Estimates for ideal, clean interfaces

P63/mmc Pt2B(0001) on P63/mmc Ti3AlC2(0001) / surrogate r2SCAN+rVV10 / work per unit area to separate the interface into two free surfaces 5.98 J m⁻²
Fm-3m LaTe(100) on P4/mmm CuAu(101) / surrogate r2SCAN+rVV10 / work per unit area to separate the interface into two free surfaces 1.82 J m⁻²
cubic Ca(110) on a tetragonal Zr<sub>5</sub>Te<sub>4</sub>(110) substrate / surrogate r2SCAN+rVV10 / work per unit area to separate the interface into two free surfaces 1.08 J m⁻²
P63/mmc Os(0001) on Fm-3m Cs2TeCl6(110) / surrogate r2SCAN+rVV10 (remark: this method failed a lab check: work of separation) / work per unit area to separate the interface into two free surfaces 0.46 J m⁻²
Cmcm CrB(111) on I41/amd Sn(110) / surrogate r2SCAN+rVV10 / work per unit area to separate the interface into two free surfaces 2.11 J m⁻²
hexagonal TaSi<sub>2</sub>(0001) on a cubic TiNiSn(110) substrate / surrogate r2SCAN+rVV10 (remark: this method failed a lab check: work of separation) / work per unit area to separate the interface into two free surfaces 3.44 J m⁻²
hexagonal Nb<sub>5</sub>N<sub>6</sub>(10-12) on a rhombohedral RbSmSe<sub>2</sub>(10-11) substrate / surrogate r2SCAN+rVV10 (remark: this method failed a lab check: work of separation) / work per unit area to separate the interface into two free surfaces 0.91 J m⁻²
cubic TaN(100) on an anti-ThCr2Si2-type Gd<sub>2</sub>BiO<sub>2</sub>(103) substrate / surrogate r2SCAN+rVV10 / work per unit area to separate the interface into two free surfaces 1.91 J m⁻²
Ta<sub>2</sub>B(101) (CuAl2 structure) covered by Pd(001) / surrogate r2SCAN+rVV10 (remark: this method has passed no lab check, and failed one on pairs that react) / reversible work per unit area to separate the interface into two free surfaces 4.95 J m⁻²
Pnma Co2Si(100) on Fm-3m Ca(100) / surrogate r2SCAN+rVV10 / work per unit area to separate the interface into two free surfaces 2.66 J m⁻²
cubic SrTl(110) on a tetragonal BaTiO<sub>3</sub>(100) substrate / surrogate r2SCAN+rVV10 (remark: this method failed a lab check: work of separation) / work per unit area to separate the interface into two free surfaces 1.71 J m⁻²
cubic SiGe(110) on a hexagonal K<sub>3</sub>P(0001) substrate / surrogate r2SCAN+rVV10 / work per unit area to separate the interface into two free surfaces 0.67 J m⁻²
hexagonal NiSb(0001) on a tetragonal YPO<sub>4</sub>(100) substrate / surrogate r2SCAN+rVV10 (remark: this method failed a lab check: work of separation) / work per unit area to separate the interface into two free surfaces 1.09 J m⁻²
P21/c MoO2(10-1) on Fm-3m Cu(111) / surrogate r2SCAN+rVV10 / work per unit area to separate the interface into two free surfaces 1.33 J m⁻²
I4/mmm TiH2(101) on P-3m1 ZrTe2(0001) / surrogate r2SCAN+rVV10 / work per unit area to separate the interface into two free surfaces 0.58 J m⁻²
hexagonal GaN(11-20) on a trigonal CaSb<sub>2</sub>O<sub>6</sub>(10-12) substrate / surrogate r2SCAN+rVV10 / work per unit area to separate the interface into two free surfaces 1.82 J m⁻²